Estimates for ideal, clean interfaces

* ruthenium(0001) bonded to sodium oxide (110): ML-estimated r²SCAN+rVV10 (remark: this method failed a lab check: a work of adhesion's change between two substrates) reversible work per unit area to separate the interface into two free surfaces 1.24 J/m²
* Tl(0001) on GaN(10−10) (wurtzite structure): ML-estimated r²SCAN+rVV10 (remark: this method failed its lab check) reversible work per unit area to separate the interface into two free surfaces 0.85 J/m²
* silicon carbide (110) (F-43m)/cubic tin telluride (111): ML-estimated r²SCAN+rVV10 work per unit area to separate the interface into two free surfaces 1.22 J/m²
* tetragonal Cr₅B₃(001)/cubic FeNi₃(100): ML-estimated r²SCAN+rVV10 work per unit area to separate the interface into two free surfaces 6.5 J/m²
* tetragonal Cu₂CdSiTe₄(001)/cubic zinc sulfide (100): ML-estimated r²SCAN+rVV10 work per unit area to separate the interface into two free surfaces 0.69 J/m²
* P-3m1 Co2AlSi2(0001) on Pm-3m CoGa(111): ML-estimated r²SCAN+rVV10 work per unit area to separate the interface into two free surfaces 5.34 J/m²
* cubic ScPt₃(110)/tetragonal praseodymium oxychloride (001): ML-estimated r²SCAN+rVV10 (remark: this method failed a lab check: work of separation) work per unit area to separate the interface into two free surfaces 0.9 J/m²
* Pm-3n Nb3Au(110) on Pnma Pt3Ge2(100): ML-estimated r²SCAN+rVV10 work per unit area to separate the interface into two free surfaces 4.5 J/m²